Learned estimates of DFT results for known or invented materials:

Calculations on SrPtTeO$_{6}$ (P312, #149) with ML-r²SCAN and HSE06 yield an ε(0) of 9.
With ML-r²SCAN, we obtain for a (210)-oriented surface of LaV$_{3}$Co$_{5}$B$_{6}$ (P2$_{1}$3, #198) a workfunction of 3.9 eV.
Calculations on NiPdZn$_{6}$ (P4/mmm, #123) with ML-r²SCAN yield a formation energy of -0.3 eV atom⁻¹.
Calculations on Na3ScH7 (Cm) with ML-r²SCAN yield a conduction-band effective mass of 2.1 m0.
Calculations on bilayer Ta3PtSe8 with ML-r²SCAN+rVV10 (remark: this method failed a lab check) yield a separation energy per unit area of 0.35 J m⁻².
Calculations on two-layer CrCuGe$_{2}$Se$_{6}$ with ML-r²SCAN+rVV10 (remark: this method failed a lab check) yield a separation energy per unit area of 0.30 J m⁻².
With ML-r²SCAN, we obtain for RhTe on ZnO(000-1) a γ$_{int}$ of 1.1 J m⁻².
With ML-GGA-PBEsol, we obtain for SrNiBi$_{2}$ (I4/mmm, #139) a G-modulus of 24 GPa.
Calculations on Co2Si on Si(110), with segregated S with ML-r²SCAN yield a γ$_{int}$ of 0.5 J m⁻².
With ML-r²SCAN+U, we obtain for Na$_{6}$Pu$_{2}$Mg$_{3}$F$_{18}$ (C2/m, #12) a predicted electronic band gap of 1.8 eV.
Calculations on Ti2V4Br3C3 (C2/c) with ML-r²SCAN yield a formation energy of -0.8 eV atom⁻¹.
Calculations on In0.5Ga0.5As0.4375P0.5625/In0.4375Ga0.5625As on GaAs0.0625Sb0.9375(001) with ML-HSE06 with spin–orbit coupling (remark: this method failed a lab check) yield a valence band step from In$_{0.4375}$Ga$_{0.5625}$As to In$_{0.5}$Ga$_{0.5}$As$_{0.4375}$P$_{0.5625}$ of -0.1 eV.
With an ML model of the study of adsorption in HSE06 (starting from r²SCAN's structures), we obtain for a (100)-oriented surface of Ho$_{4}$Pd$_{3}$AgAs$_{4}$ (Pm, #6) an E$_{ads}$ of CO (HSE06) of -1.0 eV.
Calculations on amorphous Ca49Al37La14 with ML-r²SCAN (remark: a learned potential made the glass) yield a formation energy of -0.1 eV atom⁻¹.
Calculations on the interface between Ni(001) and wurtzite-type AlN(10−10) with ML-r²SCAN+rVV10 with HSE06 band edges yield an n-type Schottky barrier height of 3.2 eV.
Calculations on monolayer GaSe on TiN(110) with ML-r²SCAN+rVV10 with HSE06 band edges (remark: this method failed a lab check) yield an n-type Schottky barrier height of 0.9 eV.
Calculations on K$_{2}$In$_{2}$GeO$_{6}$ (Im-3m, #229) with ML-r²SCAN yield a conduction-band effective mass of 0.3 m0.
Calculations on a (11-26)-oriented surface of LiLa$_{2}$Mg$_{3}$ (R-3m, #166) with ML-r²SCAN yield a workfunction of 3.1 eV.
Calculations on Mg3Si6As8 (P4332) with ML-r²SCAN yield a predicted electronic band gap of 2.0 eV.
With ML-r²SCAN, we obtain for a (0001)-oriented surface of PdCuZn$_{6}$ (R-3m, #166) a meta-GGA (r2SCAN) adsorption energy for *F of -0.8 eV.
Calculations on Zn$_{\mathrm{i}}$ diffusion in zinc monosulfide (F-43m, #216) (ion charge: 2, path: the easiest) with ML-r²SCAN on a learned potential's paths yield a migration energy of 0.7 eV.
With ML-r²SCAN+rVV10, we obtain for the (10-14) surface of KLaSe2 (R-3m) an ionization energy of 4.9 eV.
With ML-r²SCAN with hybrid band edges, we obtain for the interface between amorphous CaHfO$_{3}$ and GaN (remark: a learned potential made the glass; this method failed a lab check) an electron injection barrier of 1.8 eV.
With ML-r²SCAN+rVV10, quasi-harmonic to first order, we obtain for KAsTe$_{2}$ (P2, #3) a r²SCAN orientation-averaged coefficient of linear thermal expansion at 300 K of 26 ppm/°C.
Calculations on a (100)-oriented surface of MgTiTa$_{2}$N$_{4}$ (Pmma, #51) with ML-r²SCAN yield a surface energy γ of 2.5 J m⁻².
Calculations on Mg6SnO8 (Fm-3m) with ML-r²SCAN yield an ε(0) of 9.
With ML-r²SCAN with HSE06 band edges, we obtain for Yb$_{3}$Ge$_{5}$ on AlN(0001) (remark: this method failed a lab check) an n-type Schottky barrier height of 2.2 eV.
With ML-r²SCAN, we obtain for Fe$_{63}$Cr$_{20}$W$_{17}$ metallic glass (at.%) (remark: a learned potential made the glass) a formation energy of 0.3 eV atom⁻¹.
With ML-HSE, we obtain for Li$_{3}$MnAl$_{3}$O$_{7}$ (R-3m, #166) a predicted electronic band gap of 4.4 eV.
With an ML model of a dielectric-dependent hybrid with spin–orbit coupling, we obtain for the junction between β-Al$_{0.5}$In$_{0.25}$Ga$_{1.25}$O$_{3}$ and β-Al$_{1.25}$Ga$_{0.75}$O$_{3}$ grown on β-Al$_{2}$S$_{3}$(010) (remark: this method failed a lab check) a conduction band step from β-Al$_{0.5}$In$_{0.25}$Ga$_{1.25}$O$_{3}$ to β-Al$_{1.25}$Ga$_{0.75}$O$_{3}$ of 1.1 eV.
With ML-r²SCAN+rVV10 with HSE06 band edges, we obtain for Fm-3m Co2FeAl(110) on C2/m BaBiO3(010) (remark: this method failed a lab check) an n-type Schottky barrier height of -0.2 eV.
Calculations on La$_{\mathrm{Ca}}$ in Ca$_{5}$GeP$_{2}$ (Pnma, #62) (optimal growth conditions for forming the defect) with ML-r²SCAN with HSE06 band edges (remark: further charges may be stable) yield a defect formation energy at mid-gap of 0.1 eV.